Machine-learning estimates, not calculations

ML-predicted r2SCAN+rVV10 predicts that Fm-3m K2SnCl6(110) on Fd-3m Ge(111) has a work of separation of 0.4 J m⁻².
ML-predicted r2SCAN+rVV10 predicts that LaRh (010) (Cmcm) grown on MgAl2C2 (0001) (P-3m1) (remark: this method failed a lab check: work of separation) has a work of separation of 1.6 J m⁻².
ML-predicted r2SCAN+rVV10 predicts that Im-3m Na(110) on P63/mmc La(0001) has a work of separation of 0.9 J m⁻².
ML-predicted r2SCAN+rVV10 predicts that V3B4 (001) (Immm) grown on ScPO4 (110) (I41/amd) (remark: this method failed a lab check: work of separation) has a work of separation of 1.5 J m⁻².
ML-predicted r2SCAN+rVV10 gives TiAlN2 (001) (P4/mmm) [rock salt (100)] grown on NiSb2 (101) (Pnnm) a work of separation of 1.7 J m⁻².
ML-predicted r2SCAN+rVV10 predicts that I4/mcm Nb5Ge3(211) on Pnma HfSi(001) has a work of separation of 3.7 J m⁻².
ML-predicted r2SCAN+rVV10 predicts that Pt2Ge3 (100) (Pnma) grown on IrGe4 (0001) (P3121) has a work of separation of 2.5 J m⁻².
ML-predicted r2SCAN+rVV10 predicts that P63/mmc Zr(10-10) on Cmcm LaRh(001) has a work of separation of 2.8 J m⁻².
ML-predicted r2SCAN+rVV10 gives FeRh (110) (Pm-3m) grown on CuAlO2 (01-12) (R-3m) (remark: this method failed a lab check: work of separation) a work of separation of 1.5 J m⁻².
ML-predicted r2SCAN+rVV10 gives MoP2 (010) (Cmc21) grown on Tl (10-10) (P63/mmc) a work of separation of 1.1 J m⁻².
ML-predicted r2SCAN+rVV10 gives ZrSi2 (010) (Cmcm) grown on Cs2PbCl6 (100) (Fm-3m) (remark: this method failed a lab check: work of separation) a work of separation of 0.6 J m⁻².
ML-predicted r2SCAN+rVV10 predicts that Fm-3m Rh(110) on P42/mnm CrO2(100) has a work of separation of 2.2 J m⁻².
ML-predicted r2SCAN+rVV10 gives Cd (10-11) (P63/mmc) grown on Al (111) (Fm-3m) a work of separation of 1.4 J m⁻².
ML-predicted r2SCAN+rVV10 predicts that Ga (010) bonded to Ta-terminated ε-TaN-type TaN (0001) (remark: this method has passed no lab check, and failed one on pairs that react) has a work of separation of 4.1 J m⁻².
ML-predicted r2SCAN+rVV10 predicts that ZrTe2 (0001) (P-3m1) grown on Na (100) (Im-3m) has a work of separation of 0.9 J m⁻².
ML-predicted r2SCAN+rVV10 predicts that Co2FeSi (100) (Fm-3m) grown on PrMg (110) (Pm-3m) has a work of separation of 2.9 J m⁻².